Values estimated by a neural network for materials that may not exist.

crystal, method, result
RuTe2 (111)/Pd3P2S8 (0001) junction, ML-r²SCAN+rVV10 with HSE06 band edges, band offset VBM(RuTe2) − VBM(Pd3P2S8) 1.0 eV
"F-43m CuCl(100) on Fm-3m RbCl(100), fit 2", ML-r²SCAN+rVV10 with HSE06 band edges, band offset VBM(CuCl) − VBM(RbCl) 2.6 eV
hexagonal CuAlO2 (10-10)/AlP (110) junction, ML-r²SCAN+rVV10 with HSE06 band edges, band offset VBM(CuAlO2) − VBM(AlP) -0.5 eV
CrN (100)/CuScO2 (10-10) junction, ML-r²SCAN+rVV10 with HSE06 band edges, band offset VBM(CrN) − VBM(CuScO2) 0.8 eV